ML estimates (not calculations)

| compound | symmetry | functional | result |
|---|---|---|---|
| trigonal KNiIO6 | P312, #149 | ML-r²SCAN | ε_∞ 4.39 |
| monoclinic SrMg4S5 | C2/m, #12 | ML-HSE | ε_∞ 4.79 |
| rhombohedral Na2Li5TlCl10 | R3, #146 | ML-r²SCAN | clamped-ion permittivity ε_∞ computed with the r2SCAN functional 2.98 |
| tetragonal Ca2VO4 | I4/mmm, #139 | ML-HSE06, on the structure from r2SCAN+U | ε_∞ 4.46 |